Estimates for ideal, clean interfaces

P6/mmm LaCu2(10-11) on Fm-3m Ni(110) by ML-r²SCAN+rVV10 -> ideal work of separation 3.48 J m-2
hafnium nitride (100) (Fm-3m) grown on barium hexafluorostannate (10-10) (R-3) by ML-r²SCAN+rVV10 (remark: this method failed a lab check: work of separation) -> ideal work of separation 2.26 J m-2
CsCl-type NdHg(110)/orthorhombic ZrGe$_{2}$(021) junction by ML-r²SCAN+rVV10 -> ideal work of separation 2.04 J m-2
F-43m GaP(111)B on F-43m ZnSe(111)A by ML-r²SCAN+rVV10 -> ideal work of separation 1.91 J m-2
ZrSi2-type HfGe$_{2}$(001)/cubic Xe(111) junction by ML-r²SCAN+rVV10 (remark: this method failed a lab check: work of separation) -> ideal work of separation 0.23 J m-2
P4/nmm PaAs2(001) on F-43m InP(110) by ML-r²SCAN+rVV10 (remark: this method failed a lab check: work of separation) -> ideal work of separation 1.1 J m-2
R-3m KYS2(0001) on F-43m InP(111)A by ML-r²SCAN+rVV10 -> ideal work of separation 0.4 J m-2
WC-type ZrTe(10-10)/tetragonal Nb$_{5}$Te$_{4}$(110) junction by ML-r²SCAN+rVV10 -> ideal work of separation 0.46 J m-2
cubic GaSb(111)B/orthorhombic PdP$_{2}$O$_{6}$(210) junction by ML-r²SCAN+rVV10 -> ideal work of separation 1.08 J m-2
rhombohedral SrCN$_{2}$(01-12)/monoclinic La$_{2}$Si$_{2}$O$_{7}$(011) junction by ML-r²SCAN+rVV10 -> ideal work of separation 0.95 J m-2
cubic FeNi$_{3}$(111)/fcc Au(111) junction by ML-r²SCAN+rVV10 -> ideal work of separation 3.16 J m-2
hexagonal Hf(10-11)/hexagonal Tb(10-11) junction by ML-r²SCAN+rVV10 -> ideal work of separation 2.7 J m-2
P63/mmc AuSn(0001) on F-43m CuCl(111)A by ML-r²SCAN+rVV10 (remark: this method failed a lab check: work of separation) -> ideal work of separation 1 J m-2
trigonal CaSb$_{2}$O$_{6}$(10-11)/rhombohedral KErS$_{2}$(0001) junction by ML-r²SCAN+rVV10 -> ideal work of separation 0.52 J m-2
L12 CuAu$_{3}$(100)/cubic CoAl$_{2}$O$_{4}$(100) junction by ML-r²SCAN+rVV10 (remark: this method failed a lab check: work of separation) -> ideal work of separation 1.85 J m-2
Zr(0001) bonded to ZnO(10−10) by ML-r²SCAN+rVV10 (remark: this method failed a lab check: a work of adhesion's change between two substrates) -> ideal work of separation 2.81 J m-2